| formula | space group | method | predicted band gap [eV] |
|---|---|---|---|
| Gd3InO6 | R-3 | ML-HSE06 | 4.9 |
| CaTi₅N₅ | C2/m | ML-HSE06 | 0.0 |
| Sr₂Eu₂Sn₂Te₅O | P1̄ | ML-HSE06 | 1.0 |
| As₄Te₂S₄ | I4₁/amd | ML-HSE06 | 1.2 |
| Cs₄Nb₃Te₁₄ | C2/c | ML-HSE06 | 0.8 |
| NiGeF₆ | R3̄ | ML-HSE06 | 6.3 |
| Cs₂Mn₃Cu₄Te₆ | P2/m | ML-HSE06 | 1.5 |
| Ga₂O(PO₄) | P1̄ | ML-HSE06 | 5.0 |
| RuSiO₆ | C2 | ML-HSE06 | 3.1 |
| Ba₄SrZnO₆ | Cm | ML-HSE06 | 3.9 |
| ZnInAsSe | R3m | ML-HSE06 | 1.0 |
| La₂Si₂ON₄ | P2₁ | ML-HSE06 | 3.8 |
| Cd₂GdPuO₆ | P2₁/c | ML-HSE06 | 2.9 |
| LaRhIrAl5 | Imm2 | ML-HSE06 | 0.0 |
| Pb₂Y₂O₇ | Fd3̄m | ML-HSE06 | 2.4 |
| Ca3IrO5 | C2/c | ML-HSE06 | 1.3 |